Estimated by a model fitted to DFT

1. film of HoRh (110) on GaP (110): surrogate r2SCAN+rVV10 (remark: this method failed a lab check: work of separation) ideal work of separation (W_sep) 2.2 J m-2
2. film of Zr2Si (101) on Pd2Si (10-10): surrogate r2SCAN+rVV10 ideal work of separation (W_sep) 3.8 J m-2
3. Fm-3m ErSb(100) on F-43m GaN(100): surrogate r2SCAN+rVV10 (remark: this method failed a lab check: work of separation) ideal work of separation (W_sep) 2.7 J m-2
4. Pnnm CuSe2(101) on Pa-3 RuTe2(100): surrogate r2SCAN+rVV10 (remark: this method failed a lab check: work of separation) ideal work of separation (W_sep) 1.1 J m-2
5. film of KrF2 (112) on Hf2N2S (01-11): surrogate r2SCAN+rVV10 ideal work of separation (W_sep) 1.4 J m-2
6. film of RuB2 (100) on ThN (111): surrogate r2SCAN+rVV10 ideal work of separation (W_sep) 3.8 J m-2
7. film of CoAl (110) on TiSb2 (110): surrogate r2SCAN+rVV10 ideal work of separation (W_sep) 2.4 J m-2
8. film of In (001) on CaCd2Sb2 (0001): surrogate r2SCAN+rVV10 (remark: this method failed a lab check: work of separation) ideal work of separation (W_sep) 0.7 J m-2
9. P213 PtAl(110) on I4/mmm Sr2TiO4(110): surrogate r2SCAN+rVV10 (remark: this method failed a lab check: work of separation) ideal work of separation (W_sep) 1.6 J m-2
10. rock salt-type ZrN (001) with a Sc (0001) overlayer: surrogate r2SCAN+rVV10 (remark: this method has passed no lab check, and failed one on pairs that react) separation work 2.7 J m-2
11. Fm-3m Pb(100) on I-42d ZnGeP2(100): surrogate r2SCAN+rVV10 (remark: this method failed a lab check: work of separation) ideal work of separation (W_sep) 0.8 J m-2
12. film of Ir (110) on Co3O4 (110): surrogate r2SCAN+rVV10 (remark: this method failed a lab check: work of separation) ideal work of separation (W_sep) 2.8 J m-2
13. film of CaMg2As2 (0001) on CdP2 (100): surrogate r2SCAN+rVV10 ideal work of separation (W_sep) 0.8 J m-2
14. film of InGaN2 (100) [wurtzite (11-20)] on GaP (110): surrogate r2SCAN+rVV10 ideal work of separation (W_sep) 1.4 J m-2
15. film of PrOI (001) on RuSi (100): surrogate r2SCAN+rVV10 ideal work of separation (W_sep) 0.5 J m-2
16. film of Zr (0001) on AgGaS2 (101): surrogate r2SCAN+rVV10 (remark: this method failed a lab check: work of separation) ideal work of separation (W_sep) 3 J m-2
17. Fm-3m Th(100) on C2/m Al2O3(100): surrogate r2SCAN+rVV10 (remark: this method failed a lab check: work of separation) ideal work of separation (W_sep) 0.7 J m-2
18. film of Mo2C (010) on PbSb2O6 (11-20): surrogate r2SCAN+rVV10 (remark: this method failed a lab check: work of separation) ideal work of separation (W_sep) 3.5 J m-2
19. film of RuSi (100) on Ca3BiN (110): surrogate r2SCAN+rVV10 ideal work of separation (W_sep) 1.6 J m-2
20. R-3m Bi(0001) on Pnma ThSe2(001): surrogate r2SCAN+rVV10 (remark: this method failed a lab check: work of separation) ideal work of separation (W_sep) 0.6 J m-2
21. film of ScSe (100) on Sr2Sn (001): surrogate r2SCAN+rVV10 (remark: this method failed a lab check: work of separation) ideal work of separation (W_sep) 0.7 J m-2
22. film of RbHoSe2 (0001) on GaAs (110): surrogate r2SCAN+rVV10 ideal work of separation (W_sep) 0.2 J m-2
23. film of RuB2 (100) on Pd5B2 (201): surrogate r2SCAN+rVV10 ideal work of separation (W_sep) 3.6 J m-2
24. film of Nb (110) on Ba2Bi2O5 (011): surrogate r2SCAN+rVV10 (remark: this method failed a lab check: work of separation) ideal work of separation (W_sep) 2.5 J m-2
25. film of HfPdSn (100) on Xe (100): surrogate r2SCAN+rVV10 ideal work of separation (W_sep) 0.3 J m-2
26. CuAl2-type Ni2B (101) with a La (001) overlayer: surrogate r2SCAN+rVV10 (remark: this method has passed no lab check, and failed one on pairs that react) separation work 3.5 J m-2
27. film of β-W (110) on TaS3 (10-1): surrogate r2SCAN+rVV10 ideal work of separation (W_sep) 2.8 J m-2
28. film of CoGa (110) on NbRu (111): surrogate r2SCAN+rVV10 ideal work of separation (W_sep) 4.1 J m-2
29. Fm-3m NiSi2(111) on I4/mmm Mn2Au(001): surrogate r2SCAN+rVV10 ideal work of separation (W_sep) 3.1 J m-2
30. rutile-type SnO2 (100) with a Ta (110) overlayer: surrogate r2SCAN+rVV10 (remark: this method failed a lab check: a work of adhesion's change between two substrates) separation work 4.6 J m-2
31. film of Pt (111) on GeS (100): surrogate r2SCAN+rVV10 (remark: this method failed a lab check: work of separation) ideal work of separation (W_sep) 1.8 J m-2
32. Fm-3m Au(100) on Pm-3m LaB6(111): surrogate r2SCAN+rVV10 ideal work of separation (W_sep) 1.9 J m-2